Surrogate-model predictions for possibly hypothetical materials (not first-principles results).

When La migration by the vacancy mechanism in La3Hg2Sn [Cmmm] (path: the easiest) is calculated with ML-r2SCAN on a learned potential's paths, the activation barrier for hopping is 0.74 eV.

When B vacancy migration in boron (B) [P6₃/mmc, hexagonal] (path: the easiest) is calculated with ML-r2SCAN+rVV10 on a learned potential's paths, the activation barrier for hopping is 1.55 eV.

We ran ML-r2SCAN on a learned potential's paths on Se migration by the vacancy mechanism in KCoMnSe2 [I-4m2] (charge: -2, path: the easiest) and found that its activation barrier for hopping is 1.08 eV.

When Sn vacancy migration in ordered Sn₀.₇₅Ge₀.₂₅S [I4̄2m, tetragonal] (ion charge: 1, path: the easiest) is calculated with ML-r2SCAN on a learned potential's paths, the activation barrier for hopping is 0.73 eV.

When S vacancy migration in bismuth(III) sulfide (Bi₂S₃) [R3̄c, rhombohedral] (ion charge: -2, path: the easiest) is calculated with ML-HSE06 on a learned potential's paths, the activation barrier for hopping is 0.67 eV.

When W migration by the interstitial mechanism in W [Im-3m] (path: the easiest) is calculated with ML-r2SCAN on a learned potential's paths, the activation barrier for hopping is 0.18 eV.

When migration of the Zn interstitial in Cu₂IrZn₄ [I4/mmm, tetragonal] (path: the easiest) is calculated with ML-r2SCAN on a learned potential's paths, the activation barrier for hopping is 0.45 eV.

When Sr vacancy migration in SrV₄O₉ [P4/n, tetragonal] (ion charge: 2, path: the easiest) is calculated with ML-r2SCAN+U on a learned potential's paths, the activation barrier for hopping is 4.28 eV.

When N vacancy migration in rhenium mononitride (ReN) [P3̄m1, trigonal] (path: the easiest) is calculated with ML-r2SCAN on a learned potential's paths, the activation barrier for hopping is 2.65 eV.

When migration of the S interstitial in SrLaAuSeS₂ [Cmcm, orthorhombic] (path: the easiest) is calculated with ML-r2SCAN on a learned potential's paths, the activation barrier for hopping is 0.52 eV.

When Ca vacancy migration in HgCaTe₂ [P4̄m2, tetragonal] (ion charge: 2, path: the easiest) is calculated with ML-HSE06 on a learned potential's paths, the activation barrier for hopping is 0.64 eV.

When N vacancy migration in Ti₂SbN [P6₃/mmc, hexagonal] (path: the easiest) is calculated with ML-r2SCAN on a learned potential's paths, the activation barrier for hopping is 2.18 eV.

When Ba vacancy migration in Ba₃Y(CN₂)₂F₅ [Cm, monoclinic] (ion charge: 2, path: the easiest) is calculated with ML-HSE06 on a learned potential's paths, the activation barrier for hopping is 0.96 eV.

We ran ML-r2SCAN on a learned potential's paths on migration of the Ti interstitial in ZrTi₅Si [P4/mmm, tetragonal] (path: the easiest) and found that its activation barrier for hopping is 0.42 eV.

We ran ML-HSE06 on a learned potential's paths on O vacancy migration in Ba₂CuO₃ [Immm, orthorhombic] (ion charge: -2, path: the easiest) and found that its activation barrier for hopping is 1.05 eV.

When migration of the B interstitial in SbBO₄ [I4₁/amd, tetragonal] (ion charge: 2, path: the easiest) is calculated with ML-r2SCAN on a learned potential's paths, the activation barrier for hopping is 1.46 eV.

We ran ML-HSE06 on a learned potential's paths on migration of the Ti interstitial in La₂TiN₃H [Immm, orthorhombic] (ion charge: 2, path: the easiest) and found that its activation barrier for hopping is 1.39 eV.

We ran ML-r2SCAN on a learned potential's paths on migration of the Cu interstitial in Cu₃Sn [P6₃/mmc, hexagonal] (path: the easiest) and found that its activation barrier for hopping is 0.09 eV.

We ran ML-r2SCAN on a learned potential's paths on N migration by the interstitial mechanism in Be2CON2 [Pmn21] (charge: 1, path: the easiest) and found that its activation barrier for hopping is 0.72 eV.

We ran ML-HSE06 on a learned potential's paths on migration of the Na interstitial in Na₃Sc₃ZrS₈ [R3̄m, rhombohedral] (ion charge: 1, path: the easiest) and found that its activation barrier for hopping is 0.62 eV.

When Be migration by the interstitial mechanism in BeO [F-43m] (charge: 2, path: the easiest) is calculated with ML-HSE06 on a learned potential's paths, the activation barrier for hopping is 0.58 eV.

We ran ML-r2SCAN on a learned potential's paths on Nb vacancy migration in Nb₁₁Pa₅ [Pm3̄m, cubic] (path: the easiest) and found that its activation barrier for hopping is 0.69 eV.

We ran ML-r2SCAN on a learned potential's paths on Ca vacancy migration in weberite calcium pyroantimonate (ion charge: 2, path: the easiest) and found that its activation barrier for hopping is 1.87 eV.

When migration of the Mg interstitial in magnesium molybdate (MgMoO₄) [I4₁/a, tetragonal] (ion charge: 2, path: the easiest) is calculated with ML-HSE06 on a learned potential's paths, the activation barrier for hopping is 0.72 eV.

When Al vacancy migration in Al₅Rh₃ [I4/mcm, tetragonal] (path: the easiest) is calculated with ML-r2SCAN on a learned potential's paths, the activation barrier for hopping is 0.57 eV.

When B vacancy migration in Ta₄Ni₂B [Fd3̄m, cubic] (path: the easiest) is calculated with ML-r2SCAN on a learned potential's paths, the activation barrier for hopping is 3.31 eV.

We ran ML-HSE06 on a learned potential's paths on migration of the Be interstitial in Be₃MnO₄ [Pmn2₁, orthorhombic] (ion charge: 2, path: the easiest) and found that its activation barrier for hopping is 0.70 eV.

We ran ML-r2SCAN+rVV10 on a learned potential's paths on Te vacancy migration in bismuth(III) telluride (Bi₂Te₃) [R3̄m, rhombohedral] (ion charge: -2, path: the easiest) and found that its activation barrier for hopping is 1.16 eV.

When O vacancy migration in Sr₇CaY₁₄WO₃₂ [P1̄, triclinic] (ion charge: -2, path: the easiest) is calculated with ML-HSE06 on a learned potential's paths, the activation barrier for hopping is 1.17 eV.

We ran ML-HSE06 on a learned potential's paths on O vacancy migration in zinc indate (ZnIn₂O₄) [Fd3̄m, cubic] (ion charge: -2, path: the easiest) and found that its activation barrier for hopping is 1.15 eV.

We ran ML-HSE06 on a learned potential's paths on Zn migration by the interstitial mechanism in ZnSiN2 [Pna21] (charge: 2, path: the easiest) and found that its activation barrier for hopping is 0.25 eV.

When vanadium vacancy migration in Ti₂V₂Rh [P6₃/mmc, hexagonal] (path: the easiest) is calculated with ML-r2SCAN on a learned potential's paths, the activation barrier for hopping is 0.75 eV.